Estimated by a model fitted to DFT

Pnma TiSi(110) on Fm-3m HfO2(110) by surrogate r2SCAN+rVV10 (remark: this method failed a lab check: work of separation) → W_sep 1.5 J/m^2
Pm-3m VTc(111) on P42/mnm TaO2(100) by surrogate r2SCAN+rVV10 → W_sep 2.62 J/m^2
Fm-3m Al(110) on Pnma SrY2O4(001) by surrogate r2SCAN+rVV10 (remark: this method failed a lab check: work of separation) → W_sep 1.4 J/m^2
P63/mmc Mg(0001) on Pnma Cr3C(011) by surrogate r2SCAN+rVV10 → W_sep 2.86 J/m^2
P-3m1 BaMg2Sb2(10-11) on I-42m Zr3GeO8(103) by surrogate r2SCAN+rVV10 → W_sep 1.76 J/m^2
Cmcm NiB(111) on P63/mmc AuSn(0001) by surrogate r2SCAN+rVV10 → W_sep 2.11 J/m^2
Pm-3m PrCd(111) on P4/mmm TaRu(101) by surrogate r2SCAN+rVV10 → W_sep 2.84 J/m^2
R-3m LiPb(10-11) on P63/mmc Ru(10-10) by surrogate r2SCAN+rVV10 → W_sep 2.64 J/m^2
P63/mmc GaSe(0001) on Fm-3m Na2Se(111) by surrogate r2SCAN+rVV10 → W_sep 0.21 J/m^2
HfSiO4(100) (zircon structure) covered by Cu(001) by surrogate r2SCAN+rVV10 (remark: this method failed a lab check: a work of adhesion's change between two substrates) → W_sep 0.92 J/m^2
Cmcm ScSi(010) on R-3m CdCN2(01-12) by surrogate r2SCAN+rVV10 (remark: this method failed a lab check: work of separation) → W_sep 1.6 J/m^2
Cc Cu2SnS3(010) on Pm-3m RbCaF3(110) by surrogate r2SCAN+rVV10 → W_sep 0.76 J/m^2